Surrogate-model predictions

[ML-estimated DFT (r2SCAN)] La2O3 [P-3m1], Nb migration by the interstitial mechanism, hexagonal, charge +4: migration barrier = 1.9 eV
[estimated hybrid DFT (HSE06)] CuAu-I ordered InGaAs2 [P-4m2], Hf on Ga's site next to Mg on Ga's site, an ordered alloy: binding energy E_b for (Hf(Ga)–Mg(Ga))^0 from Hf(Ga)^+ + Mg(Ga)^- (isolated defects minus complex) = 0.28 eV
[estimated hybrid DFT (HSE06)] GaP [F-43m, #216], boron interstitial migration, zinc-blende, neutral: migration barrier = 0.98 eV
[ML-predicted hybrid DFT (HSE06)] low quartz (O2Si), Fe(Si)-Ge(Si) associate: binding energy E_b for (Fe(Si)–Ge(Si))^+ from Fe(Si)^+ + Ge(Si)^0 (isolated defects minus complex) = 0.03 eV
[estimated hybrid DFT (HSE06)] wurtzite GaN [P6_3mc, #186], Ca(Ga)-La(Ga) associate: binding energy E_b for neutral pair from neutral constituents (isolated defects minus complex) = 0.22 eV
[ML-estimated hybrid DFT (HSE06)] cubic O3Sc2, Zr(Sc)-Mn(i) associate: binding energy E_b for (Zr(Sc)–Mn(i))^0 from Zr(Sc)^+ + Mn(i)^- (isolated defects minus complex) = 0.71 eV
[ML-predicted hybrid DFT (HSE06)] 2H-S2W, silicon on the sulfur site adjacent to a vanadium interstitial defect: binding energy E_b for Fermi level at the conduction band minimum (isolated defects minus complex) = 1.42 eV
[surrogate hybrid DFT (HSE06)] Si-I, Co(Si)-K(i) associate: binding energy E_b for neutral pair from neutral constituents (isolated defects minus complex) = 1.08 eV
[estimated hybrid DFT (HSE06)] rhombohedral perovskite AlLaO3, Sc(Al)-W(La) associate (remark: shallow levels aren't counted): (+/2+) CTL above the VBM = 3.02 eV
[ML-hybrid DFT (HSE06)] cubic Y2O3 [Ia-3], Be on Y's site next to interstitial N: binding energy E_b for (Be(Y)–N(i))^2+ from Be(Y)^0 + N(i)^2+ (isolated defects minus complex) = 2.46 eV
[estimated hybrid DFT (HSE06)] GaInO4Zn [P2/m, #10], Ti(In)-v(Ga) associate, ordered alloy phase: binding energy E_b for (Ti(In)–v(Ga))^- from Ti(In)^+ + v(Ga)^2- (isolated defects minus complex) = 0.9 eV
[ML-predicted hybrid DFT (HSE06)] bixbyite In2O3 [Ia-3, #206], K(In)-Zn(In) associate: binding energy E_b for (K(In)–Zn(In))^2- from K(In)^- + Zn(In)^- (isolated defects minus complex) = 0.48 eV
[surrogate hybrid DFT (HSE06)] zincblende CdTe [F-43m, #216], Br(Te)-In(Cd) associate (remark: shallow levels aren't counted): (0/2+) CTL above the VBM = 1.34 eV
[ML-hybrid DFT (HSE06)] m-HfO2, Co(i)-Mn(i) associate: binding energy E_b for neutral pair from neutral constituents (isolated defects minus complex) = 0.55 eV
[ML-predicted hybrid DFT (HSE06)] α-BeO, W(Be)-v(Be) associate (remark: shallow levels aren't counted): (2-/-) CTL above the VBM = 7.13 eV
[ML-predicted hybrid DFT (HSE06)] baddeleyite (O2Zr), Na(Zr)-F(i) associate: binding energy E_b for neutral pair from neutral constituents (isolated defects minus complex) = 1.48 eV